Estimated by a model fitted to DFT

Compound & Case & Theory & Remark & (+/0) thermodynamic transition level below the conduction band edge [eV] \\
\hline
Ge-I & interstitial Cr atom paired with an interstitial N atom & estimated DFT-HSE06 & shallow levels aren't counted & 0.17 \\